Learned estimates of DFT results for materials that may not exist (not first-principles results)

We ran ML-r²SCAN and r²SCAN+rVV10 on orthorhombic Sr2ZnS3 (Pnma, #62) and found that its ionic permittivity is 6.5.
We ran ML-r²SCAN and HSE06 on orthorhombic KMgAlF6 (Imma, #74) and found that its ionic permittivity is 4.9.
When triclinic FeSb2F12 (P-1, #2) is calculated with ML-r²SCAN+U+rVV10 and HSE06, the ionic permittivity is 2.47.
We ran ML-r²SCAN on monoclinic calcium magnesium disilicate (CaMgSi2O6) (C2/c, #15) and found that its ionic permittivity is 4.9.
When trigonal BaPdTeO6 (P312, #149) is calculated with ML-r²SCAN, the ionic permittivity is 5.7.
When Cd9Hg4Te7Se6 (P-421c) is calculated with ML-r²SCAN and r²SCAN+rVV10, the ionic permittivity is 5.6.
We ran ML-r²SCAN and r²SCAN+rVV10 on K8GeSb4 (Fd-3m) and found that its ionic permittivity is 3.00.
When rhombohedral SrCaS2 (R-3m, #166) is calculated with ML-r²SCAN and r²SCAN+rVV10, the ionic permittivity is 6.1.
We ran ML-r²SCAN and HSE06 on monoclinic BaGd2Si3O10 (P2_1/m, #11) and found that its ionic permittivity is 7.4.
When tetragonal CaU2O7 (I4_1/amd, #141) is calculated with ML-r²SCAN, the ionic permittivity is 12.0.
We ran ML-r²SCAN and r²SCAN+rVV10 on monoclinic BiP3Se6 (P2_1/m, #11) and found that its ionic permittivity is 59.
We ran ML-r²SCAN and r²SCAN+rVV10 on monoclinic Ba3Rb2S4 (C2/m, #12) and found that its ionic permittivity is 5.9.
When NaCaBeSi2O6F (P212121) is calculated with ML-r²SCAN, the ionic permittivity is 4.7.
When monoclinic Cs3FeF6 (P2_1/c, #14) is calculated with ML-r²SCAN+U and HSE06, the ionic permittivity is 6.3.
We ran ML-r²SCAN and r²SCAN+rVV10 on triclinic K2NbCdCl6O2 (P-1, #2) and found that its ionic permittivity is 3.66.
When trigonal IrOF (P3m1, #156) is calculated with ML-r²SCAN and r²SCAN+rVV10, the ionic permittivity is 3.94.